Pnma LaBO3(101)/I41/amd TbPO4(110) interface | ML-r2SCAN+rVV10 with HSE06 band edges (remark: 4f levels left out) | valence offset (film less substrate) 0.85 eV
I4/mmm Ba4Sb2O(001)/F-43m GaAs(111)A interface, coincidence cell 3 | ML-r2SCAN+rVV10 with HSE06 band edges | valence offset (film less substrate) 0.19 eV
P4/nmm LaOCl(001) on F-43m GaAs(100), fit 2 | ML-r2SCAN+rVV10 with HSE06 band edges | valence offset (film less substrate) -3.26 eV
R-3c Ga2O3(0001)/Pnma BaSi2O5(100) interface | ML-r2SCAN+rVV10 with HSE06 band edges | valence offset (film less substrate) 0.75 eV